ScNi2Ge2 (No. 139), (101) slab / ML-r2SCAN / γ_surf 1.51 J m⁻²
Sb2Y2S (No. 166), (20-25) slab / ML-r2SCAN+rVV10 / γ_surf 0.65 J m⁻²
Rb2WO4 (No. 62), (100) slab / ML-r2SCAN / γ_surf 0.29 J m⁻²
WPt3 (No. 139), (114) slab / ML-r2SCAN / γ_surf 2.19 J m⁻²